A machine-learned model estimated all of the following values to approximate the stated functional; they are not calculations or measurements. Some random noise has been added.

The ML-estimated r²SCAN data give the segregation energy for interstitial carbon located at the Si(001)/LaC<sub>2</sub> boundary (remark: an idealized interface) as -3.7 eV.
The ML-estimated r²SCAN data give the interfacial segregation energy (energy at the preferred interface site, taking the semiconductor interior as zero) for boron occupying one Ge site at the W (bcc)/Ge(110) interface (remark: an idealized interface) as -1.0 eV.
The segregation energy (minimum dopant energy over interface sites minus its energy within the semiconductor) for one tin atom in place of a host Ge atom located at the Ge(001)/ZrSi<sub>2</sub> boundary (remark: an idealized interface), according to ML-estimated r²SCAN, is -0.5 eV.
With ML-estimated r²SCAN, the segregation energy (final minus initial energy as the dopant leaves the semiconductor interior for the best interface site) for one carbon atom in place of a host Ge atom at an interface site in the Cu/Ge(110) stack (remark: an idealized interface) is -0.6 eV.
